All results below come from a machine-learned surrogate that estimates what the named method would give; none is a calculation or measurement. Some random noise has been added.

According to ML-predicted DFT (r2SCAN), the interfacial dopant segregation energy for the N_Si substitutional defect sitting between the Lu (hcp) film and the Si (110) surface (remark: an idealized interface) equals -3.6 eV.
Density functional theory with ML-predicted r2SCAN+rVV10 puts the relaxed film-substrate work of separation for Cu (001) on VN (110) with a sheet density of 1.3e15 titanium atoms per cm² between them (remark: this method has passed no lab check, and failed one on pairs that react) at 3.97 J m-2.
Our ML-predicted r2SCAN+rVV10 estimate of the relaxed adhesion energy (work per area to split the interface, minimized over which surface keeps the impurity) for Mo (110) bonded to VB (101) with sulfur at a dose of 8.1e14 cm^-2 in between (remark: this method has passed no lab check, and failed one on pairs that react) is 1.6 J m-2.
Entry for substitutional aluminum at the junction of ZrIr<sub>3</sub> (relaxed from COD 1523584) and Si (111) (remark: an idealized interface): ML-predicted DFT (r2SCAN) segregation energy = -1.65 eV.
We consider C incorporated on the O sublattice paired with Ti incorporated on the Al sublattice (CO–TiAl) in alpha-alumina (R-3c), for which the ML-predicted hybrid DFT (HSE06) pairing energy (positive if bound) for neutral pair from neutral constituents is 4.5 eV.
As for the CuPd (110)/ZnGa<sub>2</sub>O<sub>4</sub> (001) junction incorporating 5.8e14 atoms/cm² of boron (remark: this method failed a lab check: a work of adhesion's change between two substrates), the relaxed film-substrate work of separation with ML-predicted r2SCAN+rVV10 comes out at 2.4 J m-2.
With the ML-predicted DFT (r2SCAN) functional, the work of separation (relaxed separated slabs minus the joined interface, per unit area, with the impurity on its preferred side) for Au (111) bonded to C49-type TiSi<sub>2</sub> (001) with hydrogen at an areal density of 11.8 nm^-2 in between (remark: not checked against measurements) works out to 0.9 J m-2.
Our ML-predicted hybrid DFT (HSE06) estimate of the binding energy of the complex (neutral defects, positive = bound) for V_Sc–W_Sc in cubic Sc2O3 is 4.3 eV.
Within ML-predicted hybrid DFT (HSE06), the E_bind (neutral defects, positive means attraction) for the P-Zr pair (P_N–Zr_B) in h-BN (P63/mmc, no. 194) comes to 1.0 eV.
The short answer is that the ML-predicted DFT (r2SCAN) interfacial segregation energy for an extra manganese atom between lattice sites located at the Ge (100)/Sc<sub>5</sub>Si<sub>3</sub> (Mn5Si3 type) boundary (remark: an idealized interface) is -3.0 eV.
In ML-predicted hybrid DFT (HSE06), the association energy (> 0 is attractive) for neutral defects associated with Sb on O's site next to interstitial Pd in bixbyite In2O3 (Ia-3) is 2.5 eV.
The ML-predicted DFT (r2SCAN) number for the interfacial work of separation of Mg (0001) on ZrC (001) with carbon impurities at 1.3e15 cm⁻² trapped beneath the film (remark: not checked against measurements) is about 1.07 J m-2.
[ML-predicted hybrid DFT (HSE06)] The E_b (neutral pair from neutral constituents, positive = bound) for Ta in an interstitial position complexed with Co substituting for Hf in m-HfO2 is 8.0 eV.
Within the ML-predicted DFT (r2SCAN) approximation, the segregation energy (minimum dopant energy over interface sites minus its energy within the semiconductor) for antimony substituting for Si at an interface site in the a-Y<sub>2</sub>O<sub>3</sub>/SiGe (100) stack (remark: an idealized interface; a learned potential made the glass) takes the value about -0.7 eV.
